crystal & space group & theory & result \\
\hline
Ir₂La (331) & No. 227 & ML-r²SCAN & electron work function 3.27 eV \\
Bi₂LiNaSe₄ & No. 160 & ML-r2SCAN+rVV10 & hole effective mass mh* 0.88 m_e \\